formula  symmetry  system  functional  remark  result
Au(111)/CoSi(001)  -  -  ML-r2SCAN+rVV10  this method failed a lab check  work of separation 2.49 J/m²
amorphous Si68Al28Cu4 oxynitride with 7% N  -  -  ML-r2SCAN+rVV10  a learned potential made the glass  density 2.53 g/cm³
β-(In0.25Ga0.75)2O3/β-Ga2O3, (010) orientation, at the in-plane lattice constant of β-Al0.25Ga1.75O3  -  -  an ML model of a dielectric-dependent hybrid with spin–orbit coupling  this method failed a lab check  hole barrier from the first layer into the second 0.07 eV
S  R-3  lattice vacancy (VS), optimal growth conditions for forming the defect  ML-r2SCAN with HSE06 band edges  further charges may be stable  formation energy with Fermi level in mid gap 0.79 eV